Estimated by a model fitted to DFT

With ML-estimated DFT-HSE06, we obtain for the nickel-boron pair (Ni_Si–B_Si) in 4H-SiC (remark: shallow levels aren't counted) a triple acceptor level (3−/2−) above Ev of 2.7 eV.